ML estimates for materials that may not exist

Crystal, Space group, System, Theory, Remark, Result
BaZnSe2(001) surface, #29, -, ML-r2SCAN+rVV10, -, surface energy 0.59 J/m²
Mg6V3BrCl2O12, #57, -, ML-DFT (r2SCAN), -, electron effective mass 12.7 electron masses
ScHf2Pt3SnGeBi, #44, -, ML-DFT (r2SCAN), -, formation energy -1.06 eV per atom
cubic NbN (100)/Bi4Ge3O12 (100), -, -, ML-r2SCAN+rVV10 with HSE06 band edges, this method failed a lab check, electron barrier 1.61 eV
Zr6Fe10Ni6SnGe, #166, -, ML-DFT (r2SCAN), -, plasma frequency 1.91 eV
a-SiO2/a-HfO2 interface with Eu–Ce oxide interlayer (cation ratio 50:50), -, -, ML-DFT (r2SCAN), a learned potential made the glass; this method failed a lab check; the HfO2 is largely crystalline, threshold shift -0.457 V
C12H10CrO3Se, #4, -, ML-r2SCAN+rVV10, -, hole mass 17.0 m_e
La2O2Se, #15, "neutral O vacancy, O-rich growth conditions", ML-DFT (r2SCAN), -, formation energy 6.65 eV
Mg6O11, P-1, "neutral Mg vacancy, Mg-rich", ML-r2SCAN+U, -, formation energy 7.54 eV
MgB2C2, Cmce, -, ML-DFT (PBEsol), -, formation energy -0.15 eV per atom
Zn (10-10)–MoS2 monolayer interface, -, -, ML-r2SCAN+rVV10 with HSE06 band edges, this method failed a lab check, electron barrier 0.47 eV
GaN with an a-MgCaO2 overlayer, -, -, ML-r2SCAN with hybrid band edges, a learned potential made the glass; this method failed a lab check, electron barrier 1.03 eV
LuRe on an a-ZrO2 substrate, -, -, ML-DFT (r2SCAN), a learned potential made the glass, unrelaxed work of separation 4.05 J/m²
Ti2GeCo3, Pmmn, -, ML-DFT (r2SCAN), -, mean linear thermal expansion at 300 K 9.1 ppm/K
NaGdO2, #62, "neutral Na vacancy, Na-rich growth conditions", ML-DFT (r2SCAN), -, formation energy 3.73 eV
InAs/Al0.875Ga0.125Sb on GaAs(001), -, -, ML-HSE06 + spin-orbit coupling, this method failed a lab check, hole barrier from the first layer into the second -0.44 eV
"β-In0.25Al0.75GaO3/β-Al1.25In0.5Ga0.25O3 heterojunction, coherently strained to (010)-oriented β-Al0.25Ga1.75O3", -, -, an ML model of a dielectric-dependent hybrid + spin-orbit coupling, this method failed a lab check, hole barrier from the first layer into the second 0.16 eV
DyCuOSe, #129, -, ML-r2SCAN+rVV10, -, electron effective mass 0.28 electron masses
SrAcSbTe, #160, -, ML-r2SCAN and r2SCAN+rVV10, -, static dielectric constant 16.2
Zn4As2Te, I-4m2, -, ML-DFT (r2SCAN), -, bulk modulus 61 GPa
ThOS (001)/BaTi2O5 (10-1), -, -, ML-r2SCAN+rVV10 with HSE06 band edges, -, valence offset (film less substrate) 0.97 eV
Ba2Nb2O7, Cmc21, -, ML-DFT (r2SCAN), without LO-TO splitting, highest zone-center phonon 849 cm⁻¹
crystalline HfNbN2 on an a-HfSiO4 substrate, -, -, ML-DFT (r2SCAN), a learned potential made the glass, unrelaxed work of separation 0.69 J/m²
amorphous Ta80La20 oxide, -, -, ML-DFT (r2SCAN), a learned potential made the glass, static dielectric constant 19.6
"Si-Mg-La-O-N glass (cation ratio Si:Mg:La = 86:8:6, N/(N+O) = 0.29)", -, -, ML-DFT (r2SCAN), a learned potential made the glass, formation energy -2.34 eV/atom
Pm-3m K3OI(110) on F-43m LuNiSb(110), -, -, ML-r2SCAN+rVV10 with HSE06 band edges, -, valence offset (film less substrate) -1.46 eV
Zr4PtSi4, #71, -, ML-DFT (r2SCAN), -, predicted band gap 0.00 eV
BaB2C6, #42, temp. 300 K, ML-DFT (r2SCAN), -, isotopically pure lattice thermal conductivity 57 W/(m K)
K2PaBr4Cl2, #12, -, ML-r2SCAN+rVV10, -, hole mass 44 m_e
Sc2Co3Si2, #55, "neutral Si vacancy, Si-rich growth conditions", ML-DFT (r2SCAN), -, formation energy 3.49 eV
Ac7HoV7PO32, #160, -, ML-DFT (r2SCAN), -, electronic permittivity by r2SCAN 3.83
La6Lu4TaCo3N8, Immm, -, ML-r2SCAN+rVV10, -, shear modulus 68 GPa